Machine-learning estimates:

According to ML-r²SCAN+rVV10 with HSE06 band edges, SrTiN₂(001) grown on Sr₃P₂O₈(011̄2) has a valence band discontinuity ΔE_v (positive if higher in the film) of 3.87 eV. At the ML-r²SCAN+rVV10 with HSE06 band edges level, trigonal Si₃N₄(101̄0) grown on MgB₉N(0001) shows a valence band discontinuity ΔE_v (positive if higher in the film) of -1.35 eV. At the ML-r²SCAN+rVV10 with HSE06 band edges level, I-42m Cu2CdSnS4(001) on R-3m NaInSe2(10-14) shows a valence band discontinuity ΔE_v (positive if higher in the film) of 0.61 eV. At the ML-r²SCAN+rVV10 with HSE06 band edges level, rhombohedral Al₂O₃(011̄2) grown on CaF₂(110), lattice match 2 shows a valence band discontinuity ΔE_v (positive if higher in the film) of 2.55 eV.